# Approximate values from a learned model for possibly hypothetical materials (not simulated directly)

We ran ML-r2SCAN with HSE06 band edges on a dysprosium-for-calcium substitution (DyCa) in calcium indium sulfide (CaIn2S4) (Cccm, orthorhombic) (growth conditions giving the lowest defect formation energy) (remark: further charges may be stable) and found that its midgap formation energy is 0.15 eV.